Surrogate-model predictions

Formula  Method  Remark  W_sep [J m⁻²]
L12 ScRh3(111) on cubic PtAl(110)  ML-estimated r²SCAN+rVV10  -  3.64
MAX-phase Zr2InN(0001) on hexagonal YGa2(10-11)  ML-estimated r²SCAN+rVV10  -  3.04
monoclinic Pt3Si(10-1) on hexagonal GaN(11-20)  ML-estimated r²SCAN+rVV10  this method failed a lab check: work of separation  2.23
P6/mmm LaCu2(10-11) on Aem2 Bi2TeO5(100)  ML-estimated r²SCAN+rVV10  this method failed a lab check: work of separation  1.23
cubic Pd3Sn(100) on rock-salt KI(100)  ML-estimated r²SCAN+rVV10  this method failed a lab check: work of separation  0.81
orthorhombic Pt3Ge2(100) on hexagonal LaGa2(0001)  ML-estimated r²SCAN+rVV10  -  3.26
orthorhombic Ir2Si(010) on ferroelectric orthorhombic ZrO2(110)  ML-estimated r²SCAN+rVV10  this method failed a lab check: work of separation  2.13
cubic GaSb(110) on orthorhombic RuSb2(010)  ML-estimated r²SCAN+rVV10  -  1.34
cubic RuAl(110) on β-Mo2N(101)  ML-estimated r²SCAN+rVV10  -  4.75
I4/mmm Gd2BiO2(101) on Fm-3m Xe(111)  ML-estimated r²SCAN+rVV10  this method failed a lab check: work of separation  0.2
orthorhombic PtSi(101) on rhombohedral PdCoO2(01-12)  ML-estimated r²SCAN+rVV10  -  2.01
orthorhombic Nb5B6(010) on tetragonal BiOI(001)  ML-estimated r²SCAN+rVV10  this method failed a lab check: work of separation  1.04
monoclinic Ni3Sn4(20-1) on B2 TiRe(110)  ML-estimated r²SCAN+rVV10  -  3.5
Fm-3m NdTe(100) on Fm-3m LuN(100)  ML-estimated r²SCAN+rVV10  this method failed a lab check: work of separation  0.69
Fm-3m ThP(100) on Pm-3m Ba3SnO(100)  ML-estimated r²SCAN+rVV10  -  1.03
orthorhombic CaBr2(010) on olivine-type Ca2GeO4(101)  ML-estimated r²SCAN+rVV10  -  1.14
cubic SrHg(111) on hexagonal NbSi2(0001)  ML-estimated r²SCAN+rVV10  -  1.78
hexagonal ScTe(10-11) on WC-type ZrTe(10-10)  ML-estimated r²SCAN+rVV10  -  0.75
I4/mmm TaNi2(112) on P63/mmc Mg(0001)  ML-estimated r²SCAN+rVV10  -  2.92
M-LiTa3O8(110) on orthorhombic ScAlO3(100)  ML-estimated r²SCAN+rVV10  -  1.74
cubic ZrMo2(111) on cubic Mg2Ge(111)  ML-estimated r²SCAN+rVV10  this method failed a lab check: work of separation  2.55
hcp Os(10-11) on monoclinic MgGeO3(110)  ML-estimated r²SCAN+rVV10  this method failed a lab check: work of separation  1.39
Pnnm FeAs2(010) on R-3m Ba3V2O8(0001)  ML-estimated r²SCAN+rVV10  -  0.37
trirutile MgTa2O6(100) on zircon-type ZrSiO4(110)  ML-estimated r²SCAN+rVV10  -  2.32